Surrogate-model predictions

## R-3m PdCoO2(0001) on Fm-3m NdSb(100)
ML-r2SCAN+rVV10 results
interfacial work of separation: 3.31 J/m²

## orthorhombic IrGe (001)/orthorhombic Ag2SO4 (111) junction
ML-r2SCAN+rVV10 results
remark: this method failed a lab check: work of separation
interfacial work of separation: 1.43 J/m²

## cubic Nb (110)/cubic Cr (111) junction
ML-r2SCAN+rVV10 results
interfacial work of separation: 3.64 J/m²

## tetragonal ZrO2 (001)/rhombohedral NaHoS2 (10-14) junction
ML-r2SCAN+rVV10 results
interfacial work of separation: 0.69 J/m²

## rhombohedral SrSn2As2 (0001)/orthorhombic SrCaSi (001) junction
ML-r2SCAN+rVV10 results
remark: this method failed a lab check: work of separation
interfacial work of separation: 0.85 J/m²

## cubic LaTe (100)/SiO2 (001) (I-42d) junction
ML-r2SCAN+rVV10 results
remark: this method failed a lab check: work of separation
interfacial work of separation: 1.69 J/m²

## orthorhombic Ni3B (001)/cubic La (100) junction
ML-r2SCAN+rVV10 results
interfacial work of separation: 3.75 J/m²

## cubic BeTe (100)/tetragonal NdOCl (001) junction
ML-r2SCAN+rVV10 results
interfacial work of separation: 0.6 J/m²

## orthorhombic In4Te3 (010)/cubic TmNiSb (110) junction
ML-r2SCAN+rVV10 results
interfacial work of separation: 0.98 J/m²

## hexagonal Be (0001)/rhombohedral B6As (10-11) junction
ML-r2SCAN+rVV10 results
remark: this method failed a lab check: work of separation
interfacial work of separation: 2.1 J/m²

## cubic Ti3AlC (111)/rhombohedral NiTiO3 (0001) junction
ML-r2SCAN+rVV10 results
remark: this method failed a lab check: work of separation
interfacial work of separation: 2.97 J/m²

## hexagonal Ti3Se4 (10-10)/monoclinic TiS3 (001) junction
ML-r2SCAN+rVV10 results
remark: this method failed a lab check: work of separation
interfacial work of separation: 1.66 J/m²

## Fm-3m PbF2(110) on I41/amd TiO2(101)
ML-r2SCAN+rVV10 results
interfacial work of separation: 0.73 J/m²

## cubic ZnGa2O4 (100)/tetragonal Ba3In2O6 (001) junction
ML-r2SCAN+rVV10 results
interfacial work of separation: 1.51 J/m²

## tetragonal HgCdTe2 (001) [zincblende (100)]/tetragonal CuGaSe2 (110) junction
ML-r2SCAN+rVV10 results
interfacial work of separation: 0.25 J/m²

## Ca(001) on Mo-ended MoB2(0001) (rhombohedral MoB2 structure)
ML-r2SCAN+rVV10 results
remark: this method has passed no lab check, and failed one on pairs that react
interfacial work of separation: 2.05 J/m²